Approximate values: calculated results with some random noise added.

The short answer is that the approximate r2SCAN+rVV10 interface separation energy for the rhombohedral NaTmS2 (10-14)/orthorhombic SrBi2Ta2O9 (100) interface is about 1.3 J/m².
Approximate r2SCAN+rVV10 | the orthorhombic Sr3Sn2O7 (100)/cubic SiGe (110) interface | interface separation energy | about 1.0 J/m²
Our approximate r2SCAN+rVV10 estimate of the interface separation energy for the cubic PrMg (100)/tetragonal Ag2ZnSnS4 (001) interface (remark: this method failed a lab check: work of separation) is about 3.36 J/m².
We consider P-4m2 AlInAs2(100) [zincblende (110)] on P42/mnm GeO2(110), for which the approximate r2SCAN+rVV10 interface separation energy is about 1.20 J/m².
For the tetragonal HfSiS (001)/tetragonal InGaSb2 (100) [zincblende (110)] interface (remark: this method failed a lab check: work of separation), approximate r2SCAN+rVV10 gives the interface separation energy as 0.53 J/m².
The approximate r2SCAN+rVV10 value of the work of interfacial separation per unit area for Ni (111)/Ti-terminated CaTiO3 (010) (remark: this method failed a lab check: a work of adhesion's change between two substrates) is 2.01 J/m².
